Estimates, from a fitted model

ML-estimated heat conductivity [W/(m K)]
O$_{3}$PrY is 2.38
V$_{3}$Sn$_{13}$Pd$_{4}$ is 11.7
Zr$_{0.95}$Y$_{0.05}$O$_{1.926}$ is 4.67
TlSbS$_{2}$O is 0.87
Fe2GeO5 is 6.9
Mg2Ge0.3Si0.7 is 3.99
Zn$_{0.8}$Fe$_{0.2}$F$_{2}$ is 2.69
Li5.4Na3.6BiS6 is 1.29
BiO6 is 2.54
V$_{3}$Sb$_{4}$Au$_{3}$ is 1.84
Cs$_{2}$LuAgBr$_{6}$ (Fm-3m) is 0.386
Y$_{2}$Tm$_{2}$Ag$_{2}$Se$_{2}$O$_{5}$ is 1.71
Rb$_{3}$AsSe$_{3}$ (R3m) is 0.62
AsNi$_{0.8}$Co$_{0.2}$Sb is 19.3
Cu$_{3}$NbS$_{1.42}$Se$_{2.58}$ is 2.64
BiCoS is 3.30
Ca$_{2.88}$Fe$_{0.09}$Mn$_{0.0258}$Mg$_{0.0042}$Al$_{2}$Si$_{3}$O$_{12}$ (Ia-3d) is 6.8
Ce$_{3}$F$_{2}$Se$_{2}$NbO$_{4}$ is 1.70
CoZrSF$_{2}$ is 2.77
CsBiF$_{4}$ is 0.65
K$_{0.199}$Ag$_{1.791}$O is 1.08
Ag$_{5}$KO$_{3}$ (P4$_{2}$/mnm) is 1.03
Bi$_{2}$VSe$_{4}$ is 0.84
Bi$_{2}$Si$_{2}$O$_{7}$ is 2.25
CaAsSe$_{3}$ is 1.01
Sn$_{0.36}$Ge$_{0.64}$Se is 0.91
Pr$_{2}$GeO$_{5}$ is 2.80
SrCr6S8 (R-3) is 1.63
AlSiTe$_{3}$ is 1.24
Pd$_{3}$Ni$_{3}$Sb$_{4}$ (I-43d) is 21.2
CaMgSiS4 is 1.93
NaNiPS4 (I4/mcm) is 2.05